Rough figures, taken from calculations and perturbed at random

When C on Si's site next to O on C's site in 3C-SiC is calculated with approximate HSE06, the complex binding energy for total charge +1 is 2.28 eV. We ran approximate HSE06 on a nearest-neighbor pair of Fe at a Ga site and Ca substituting for Ga in wurtzite GaN and found that its binding energy (positive if they attract) (Ca_Ga(+1) + Fe_Ga(0) → Ca_Ga–Fe_Ga(+1)) is 0.72 eV.